formula & symmetry & case & method & remark & result \\
\hline
Ba$_6$Al$_3$GaSi$_3$Ni & Pmmm & - & ML-r2SCAN & - & estimated band-gap energy 0.00 eV \\
Al$_{0.3125}$In$_{0.6875}$P/GaAs heterojunction, strained to In$_{0.875}$Al$_{0.125}$P (001) & - & - & ML-HSE06+SOC & this method failed a lab check & conduction band offset (GaAs relative to In$_{0.6875}$Al$_{0.3125}$P) -0.46 eV \\
K5Se2I & P-1 & - & ML-r²SCAN+rVV10 & - & bulk modulus K 14.0 GPa \\
AlHfTaO$_6$ & P4$_2$nm & - & ML-HSE06 & - & electronic part of the relative permittivity (ε$_{el}$) 4.15 \\
Hg$_3$(BO$_3$)$_2$ & R$\bar{3}$c & - & ML-r²SCAN and r²SCAN+rVV10 & - & low-frequency dielectric constant 7.6 \\
amorphous Al49Si41Y10 oxide & - & - & ML-r2SCAN & a learned potential made the glass & estimated E$_g$ (with band tails) 4.50 eV \\
Y$_3$MnS$_6$ & Cmc2$_1$ & - & ML-r2SCAN & - & average electron effective mass 5.0 m_e \\
Mo$_4$Zn$_5$Ga$_5$ & Cmmm & - & ML-r2SCAN & - & formation energy from the elements -0.10 eV atom⁻¹ \\
TlMnAs$_3$S$_6$ & P31c & (0001) surface plane & ML-r2SCAN & - & surface formation energy 0.11 J m⁻² \\
Ca$_3$Al$_2$Ag$_4$ & Ibam & (0 0 1) surface plane & ML-r2SCAN & - & work function φ 2.95 eV \\
single-layer ZrS$_2$/Pt$_3$Sn(111) interface & - & - & ML-r²SCAN+rVV10 & - & unrelaxed work of separation W$_{sep}$ 1.05 J m⁻² \\
Li$_6$Zn$_9$Si$_8$ & R3m & - & ML-LAK & - & estimated band-gap energy 0.00 eV \\
Cs$_2$SnCl$_6$(100) with a ScAl$_3$(110) overlayer & - & - & ML-r²SCAN+rVV10 & this method failed a lab check & work of separation (WoS) 0.37 J m⁻² \\
Ga4Se3 & Pnnm & - & ML-HSE06 & - & estimated band-gap energy 1.03 eV \\
In$_{0.375}$Ga$_{0.625}$As$_{0.875}$Sb$_{0.125}$/AlSb$_{0.75}$As$_{0.25}$ heterojunction, strained to InAs (001) & - & - & ML-HSE06+SOC & this method failed a lab check & conduction band offset (AlAs$_{0.25}$Sb$_{0.75}$ relative to In$_{0.375}$Ga$_{0.625}$As$_{0.875}$Sb$_{0.125}$) 1.12 eV \\
2L-PdCl$_2$ & - & - & ML-r²SCAN+rVV10 & this method failed a lab check & reversible work of separation per unit interface area 0.258 J m⁻² \\
MoSi$_2$(101) (molybdenum disilicide type)–Zn(0001) interface & - & - & ML-r²SCAN+rVV10 & this method failed a lab check & interfacial cleavage energy 1.85 J m⁻² \\
R-3m NaYS2(10-14) on Fddd Sc2S3(001) & - & - & ML-r²SCAN+rVV10 & this method failed a lab check & work of separation (WoS) 1.10 J m⁻² \\
Mg$_3$HgTe$_4$ & P$\bar{4}$m2 & (1 1 0) surface plane & ML-r2SCAN & - & ionization potential (IP) 5.85 eV \\
Sr$_{0.5}$Pb$_{0.5}$Hf$_{0.25}$Ti$_{0.75}$O$_3$/Na$_{0.5}$K$_{0.5}$SbO$_3$ heterojunction, strained to KTa$_{0.75}$Sb$_{0.25}$O$_3$ (001) & - & - & an ML model of a dielectric-dependent hybrid+SOC & this method failed a lab check & valence band offset (Sr$_{0.5}$Pb$_{0.5}$Hf$_{0.25}$Ti$_{0.75}$O$_3$ relative to K$_{0.5}$Na$_{0.5}$SbO$_3$) 1.42 eV \\
Mg$_7$HgZn$_8$Si$_{16}$As$_{32}$ & I$\bar{4}$ & - & ML-r²SCANh & - & estimated band-gap energy 1.98 eV \\
La2O3 & Pccn & C on O's site, in the growth that favours it most & ML-r²SCAN with HSE06 band edges & further charges may be stable & defect formation enthalpy with the Fermi energy at midgap 2.20 eV \\
Ba$_2$La$_5$In$_5$Ir$_4$Rh$_2$ & P4/mmm & - & ML-r2SCAN & - & intraband plasma frequency 2.56 eV \\
amorphous Zr0.8Sm0.2O1.9 on 4H-SiC & - & - & ML-r²SCAN with hybrid band edges & a learned potential made the glass; this method failed a lab check; 4f levels left out & conduction band offset (barrier for electrons) 0.27 eV \\